These calculated values have been blurred a little, so none is exact.

For GeBi2Te4 on Cu2WS4, the conduction-band offset (GeBi2Te4 minus Cu2WS4) at the approximate r2SCAN+rVV10 with HSE06 band edges level of theory is -0.82 eV.
For a system consisting of TiNBr/Mo0.25W0.75Te2 bilayer (remark: unreliable, as it has next to no gap), the approximate r2SCAN+rVV10 with HSE06 band edges conduction-band offset (TiNBr minus Mo0.25W0.75Te2) is about -0.64 eV.
For a system consisting of MoS2/ZrS2 bilayer, the approximate r2SCAN+rVV10 with HSE06 band edges conduction-band offset (MoS2 minus ZrS2) is 1.06 eV.
In approximate r2SCAN+rVV10 with HSE06 band edges, the conduction-band offset (GeI2 minus BiITe) associated with GeI2/BiITe bilayer is 0.88 eV.
The approximate r2SCAN+rVV10 with HSE06 band edges data give the conduction-band offset (GaS minus GeSe) for GaS/GeSe bilayer as -0.28 eV.
Property: conduction-band offset (PbO minus PtSeTe); system: PbO on PtSeTe; approximate r2SCAN+rVV10 with HSE06 band edges value: 1.8 eV.
The predicted conduction-band offset (GeS minus BiOI) for GeS/BiOI bilayer, using approximate r2SCAN+rVV10 with HSE06 band edges, is 1.46 eV.
We report the approximate r2SCAN+rVV10 with HSE06 band edges conduction-band offset (MoS2 minus WSe2) for MoS2/WSe2 bilayer as about -0.83 eV.
Approximate r2SCAN+rVV10 with HSE06 band edges puts the conduction-band offset (MoSTe minus SnS2) for MoSTe/SnS2 bilayer (remark: unreliable, as it has next to no gap) at about 1.2 eV.
For PtS2 on PtTeS, approximate r2SCAN+rVV10 with HSE06 band edges gives the conduction-band offset (PtS2 minus PtTeS) as about 0.3 eV.
Entry for PbO/HfNBr bilayer: approximate r2SCAN+rVV10 with HSE06 band edges conduction-band offset (PbO minus HfNBr) = 2.59 eV.
What does approximate r2SCAN+rVV10 with HSE06 band edges give for the conduction-band offset (HgI2 minus ZrS3) of HgI2 on ZrS3? about 0.67 eV.
For reference, the approximate r2SCAN+rVV10 with HSE06 band edges conduction-band offset (PbBi2Te4 minus SnSe2) for PbBi2Te4/SnSe2 bilayer is about 0.11 eV.
The approximate r2SCAN+rVV10 with HSE06 band edges data give the conduction-band offset (LaOBr minus arsenene) for LaOBr/arsenene bilayer as 1.1 eV.
The approximate r2SCAN+rVV10 with HSE06 band edges value of the conduction-band offset (WSTe minus PtS2) for WSTe/PtS2 bilayer (remark: unreliable, as it has next to no gap) is 1.1 eV.
Property: conduction-band offset (GaSe minus Bi2Te3); system: GaSe/Bi2Te3 bilayer; approximate r2SCAN+rVV10 with HSE06 band edges value: about 1.55 eV.
